Source of all values: a machine-learned model estimating the named method's output, not calculations or measurements. Some random noise has been added.

In ML-estimated HSE06, the E_bind (positive means attraction) for neutral pair from neutral constituents associated with a nearest-neighbor Hf_{i}–Pd_{Si} pair in zinc-blende SiGe (alloy in an ordered configuration) is 2.1 eV.
For a silver–lithium defect pair (Ag_i–Li_i) in InGaZnO4 (P2/m, an ordered alloy), the Eb (> 0 is attractive) for neutral pair from neutral constituents expected from ML-estimated HSE06 is 0.4 eV.
Checked the ML-estimated HSE06 E_bind (isolated defects minus complex) for neutral defects for As incorporated on the P sublattice next to the Co interstitial in zinc-blende InP and got 1.0 eV.
Here the relaxed film-substrate work of separation for Ag (111) on B-type pentoxide-type Ta2O5 (100) with 1.9e14 Cl atoms per square centimetre where the two meet (remark: not checked against measurements) is given by ML-estimated r2SCAN as about 0.2 J/m2.
ML-estimated r2SCAN+rVV10 puts the work of separation (relaxed separated slabs minus the joined interface, per unit area, with the impurity on its preferred side) for a film of Nb (110) on Ta-terminated TaN (0001) (tungsten carbide type) with Mn at 1 monolayer coverage at the interface (remark: this method has passed no lab check, and failed one on pairs that react) at 4.7 J/m2.
The ML-estimated r2SCAN+rVV10 result for the work of adhesion (energy per area to part the interface into relaxed surfaces, leaving the impurity where the energy is lower) of the Rh (111)-on-Pt-terminated delafossite-type PtCoO2 (0001) interface carrying F at a coverage of 0.86 ML (remark: this method has passed no lab check, and failed one on pairs that react) is about 2.7 J/m2.
The value we adopt for the ML-estimated r2SCAN+rVV10 work of separation (relaxed separated slabs minus the joined interface, per unit area, with the impurity on its preferred side) of the interface between TiAl (101) and Al-terminated 211 MAX-type Ti2AlN (0001) containing 11.2 atoms of Cl per square nanometre (remark: this method has passed no lab check, and failed one on pairs that react) is 0.7 J/m2.
In the case of Re on Si's site next to interstitial Cu in diamond cubic Si (Fd-3m), the Eb (positive if bound) for neutral pair from neutral constituents from ML-estimated HSE06 is 1.7 eV.
According to ML-estimated r2SCAN+rVV10, the relaxed separation work for the Pt (111)-on-rutile-type RuO2 (110) interface carrying 6.4e14 atoms/cm² of Cr (remark: this method has passed no lab check, and failed one on pairs that react) equals 2.4 J/m2.
Note on interstitial Ag next to interstitial F in rhombohedral LaAlO3 (R-3c): binding energy of the complex for neutral pair from neutral constituents (energy cost of separating the pair) with ML-estimated HSE06 is about 4.1 eV.
Q: What is the ML-estimated HSE06 binding energy (positive if they attract) (between neutral defects) for the (Ta_{i}–Ru_{i}) defect complex in diamond-cubic germanium (Fd-3m, #227)? A: about 1.6 eV.
As for Ta(i)–Br(P) in GaP, the E_b for neutral defects (energy cost of separating the pair) with ML-estimated HSE06 comes out at 0.00 eV.
With exchange and correlation described by ML-estimated r2SCAN, the bulk-to-interface segregation energy for one Ga atom in place of a host Si atom at the plane of contact between IrO2 and Si (110) (remark: an idealized interface) is -0.53 eV.
In ML-estimated r2SCAN+rVV10, the impurity-modified work of separation associated with Ru (0001) bonded to zircon-type YVO4 (110) with Mn at a coverage of 0.75 ML in between (remark: this method failed a lab check: a work of adhesion's change between two substrates) is 2.5 J/m2.
